Approximate values: calculated results with some random noise added.

If you need the ΔE<sub>seg</sub> (deepest site) for N solute in Al at 700 K, approximate DFT-r2SCAN gives -0.6 eV.
This section concerns F-43m VFeSb(110) on I-42d SiO2(100), whose barrier height for electrons going from SiO<sub>2</sub> to VFeSb in approximate r²SCAN+rVV10 with HSE06 band edges is -2.24 eV.
Checked the approximate DFT-HSE06 ΔE<sub>m</sub> for 3D migration for diffusion of O-site Cl via O vacancies in garnet Y<sub>3</sub>Al<sub>5</sub>O<sub>12</sub> (+1 charge state) (remark: At the highest saddle the closed shell isn't the lowest electronic state) and got 4.3 eV.
Approximate DFT-HSE06 predicts the (+/0) level relative to the valence band maximum for the Ge-O pair (Ge<sub>Si</sub>–O<sub>C</sub>) in 4H-SiC to be 1.90 eV.
Going by approximate DFT-HSE06, the E<sub>b</sub> for neutral pair from neutral constituents (isolated defects minus complex) for the C-Ga pair (C<sub>O</sub>–Ga<sub>i</sub>) in monoclinic Ga<sub>2</sub>O<sub>3</sub> should be 3.42 eV.
Approximate r²SCAN with HSE06 band edges puts the Schottky barrier height for holes for largely disordered CdHf on amorphous HfO2 with 2 O/nm² between them (remark: a learned potential made the glass; doubtful) at 4.56 eV.
If approximate HSE06 (VASP, unrelaxed) is used for Sb-doped a-Ti<sub>0.33</sub>(Si,Ge)0.67/Si<sub>0.5</sub>Ge<sub>0.5</sub> contact sample 2 (dopant on Si site 1, plane 1, coordination: 2 Ge + 2 Si), the resulting change in electron Schottky barrier height is about -0.3 eV.
The E<sub>b</sub> for N<sub>O</sub><sup>+</sup> + N<sub>O</sub><sup>2+</sup> → (N<sub>O</sub>-N<sub>O</sub>)<sup>3+</sup> (isolated defects minus complex) that approximate PBE0 assigns to the N-N pair (N<sub>O</sub>–N<sub>O</sub>) in hafnon (HfSiO<sub>4</sub>) (remark: the host may rearrange around N_O–N_O(+3)) is 3.6 eV.
The table lists the approximate DFT-HSE06 (2+/+) level's depth below the conduction band minimum for the F-La pair (F<sub>O</sub>–La<sub>Al</sub>) in α-Al<sub>2</sub>O<sub>3</sub> (R-3c) as about 7.3 eV.
The approximate r²SCAN+rVV10 prediction for the unrelaxed work of separation W<sub>sep</sub> of the Td-MoTe<sub>2</sub>/single-layer MoS<sub>2</sub> junction is about 0.78 J m-2.
